Estimates, from a fitted model

# ML-estimated bandgap [eV]; ML-estimated bulk modulus B [gigapascals]; ML-estimated hardness [gigapascals]; ML-estimated Debye θ [K]
MgGeAs₂ (magnesium germanium diarsenide) | 1.49 63 5.5 296
CrTa0.7Nb0.3O4 | 2.61 180 13.8 553
Cu₀.₅GePb₀.₀₁₇₅Sn₁.₇₃₂₅S₄ | 1.55 34 1.71 235
CaGd₂O₆Ti | 3.94 150 8.0 460
Dy₂N₂O₂Si | 4.02 150 10.4 409
orthorhombic CdCs₂GeO₄ [Pmn2₁, No. 31] | 3.82 48 2.52 219
K₃Nb₉O₃₂Te₄ | 3.39 73 5.2 357
RbAlS2 | 4.57 25 1.31 218
Cs3La(AsS4)2 | 2.54 17 1.13 162
H3NBr | 4.81 16 0.55 243
Cl₇LuO₂₅Y₂ | 7.69 34 1.85 297
Dy₂HfO₅ | 5.11 150 8.6 396
Lu2MgNiO6 | 1.81 180 13.3 446
Al₁.₉₅Ge₀.₀₅O₃ | 7.96 230 19.4 968
AsP₂SiV | 0.32 100 7.9 462
O₃PtS | 2.71 29 4.02 207